All results below come from a machine-learned surrogate that estimates what the named method would give; none is a calculation or measurement. Some random noise has been added.

For a single Zr interstitial at the Si(110) face beneath a layer of Pt2Si (remark: an idealized interface), the estimated r2SCAN interfacial segregation energy is about -2.73 eV.
[estimated r2SCAN] The dopant segregation energy (best interface site relative to the semiconductor interior, negative if the interface is preferred) for a substitutional Ge atom at the boundary between Si(110) and a film of Na (remark: an idealized interface) is -0.5 eV.
The estimated r2SCAN value of the dopant segregation energy (positive if the dopant prefers the semiconductor interior to every interface site) for the Se_Si substitutional defect at the Si(001) face beneath a layer of Hf3Ge2 (remark: an idealized interface) is -2.5 eV.
The predicted dopant segregation energy (positive if the dopant prefers the semiconductor interior to every interface site) for a substitutional S atom at the TaGe2/Si(001) interface (remark: an idealized interface), using estimated r2SCAN, is -1.6 eV.
The segregation energy (minimum dopant energy over interface sites minus its energy within the semiconductor) that estimated r2SCAN assigns to Ga on a host lattice site at the interface that Si(110) forms with FeCo2Si (Heusler type) (remark: an idealized interface) is about -0.82 eV.
If estimated r2SCAN is used for Te occupying one Si site at an interface site in the amorphous Al0.6Hf0.4O1.7/SiGe(001) stack (remark: an idealized interface; a learned potential made the glass), the resulting solute segregation energy (energy with the dopant at its preferred interface site less that with it in the semiconductor) is about -0.2 eV.
Our estimated r2SCAN estimate of the segregation energy per dopant atom for N on a host lattice site at an interface site in the amorphous Zr0.6Tm0.4O1.54N0.17/Si(001) stack (remark: an idealized interface; a learned potential made the glass) is -3.0 eV.
The estimated r2SCAN result for the segregation energy per atom (most stable interface position minus a position inside the semiconductor) of the Mo_i defect where EuSi2 meets Ge(110) (remark: an idealized interface) is -4.8 eV.
Note on B occupying one Si site at the interface of HfNi2Si2 on Si(001) (remark: an idealized interface): segregation energy (dopant energy at the best interface site minus that inside the semiconductor) with estimated r2SCAN is about -0.33 eV.
The interface segregation energy (lowest-energy interface site minus semiconductor bulk site) for the K/Si(001) interface with Hf at an interstitial site (remark: an idealized interface), according to estimated r2SCAN, is about -0.8 eV.
Question: For interstitial Ru located at the Si(110)/Pd boundary (remark: an idealized interface), what is the energy of segregation (dopant at the optimal interface site minus dopant in the semiconductor) in estimated r2SCAN? Answer: -2.02 eV.
The value we adopt for the estimated r2SCAN minimum segregation energy (interface minus semiconductor interior, at the most favourable site) of Te occupying one Ge site at an interface site in the BaSi (relaxed from COD 2311051)/Ge(111) stack (remark: an idealized interface) is about -4.1 eV.
The estimated r2SCAN value of the segregation energy for substitutional Sn sitting between the Rh film and the Si(111) surface (remark: an idealized interface) is 0.1 eV.
The interface segregation energy (referenced to the dopant inside the semiconductor, negative if the best interface site attracts it) obtained with estimated r2SCAN for an interface between Hf5Ge3 and Si(001) containing interstitial H (remark: an idealized interface) is -0.98 eV.
